Estimated by a model fitted to DFT

| crystal | functional | remark | work of separation [J/m²] |
|---|---|---|---|
| film of bcc Cr(100) on cubic Mo3Ge(111) | surrogate r2SCAN+rVV10 | - | 4.06 |
| Ca(001)/RhSi(001) interface | surrogate r2SCAN+rVV10 | this method has passed no lab check, and failed one on pairs that react | 2.44 |
| film of cubic Nb3Sn(110) on monoclinic Hf2Te(001) | surrogate r2SCAN+rVV10 | - | 2.5 |
| film of orthorhombic BiTi8O7(010) on rhombohedral Zr3O(10-11) | surrogate r2SCAN+rVV10 | - | 2.05 |
| film of palmierite-type Ba3V2O8(01-12) on orthorhombic P(010) | surrogate r2SCAN+rVV10 | - | 0.31 |
| film of cubic ZrRh3(111) on L10 MnPt(001) | surrogate r2SCAN+rVV10 | - | 4.22 |
| film of cubic ScPd3(110) on monoclinic Ni3Sn4(100) | surrogate r2SCAN+rVV10 | - | 3.11 |
| film of cubic Ca(110) on monoclinic Pt3Si(10-1) | surrogate r2SCAN+rVV10 | - | 3.15 |
| film of monoclinic Ga2Se3(010) on cubic La2Hf2O7(110) | surrogate r2SCAN+rVV10 | - | 0.78 |
| film of hcp Os(0001) on C15 HfMo2(110) | surrogate r2SCAN+rVV10 | - | 5.56 |
| film of fcc Co(111) on bcc V(111) | surrogate r2SCAN+rVV10 | - | 4.74 |
| Ce(111)/OsB2(210) interface | surrogate r2SCAN+rVV10 | this method has passed no lab check, and failed one on pairs that react | 3.81 |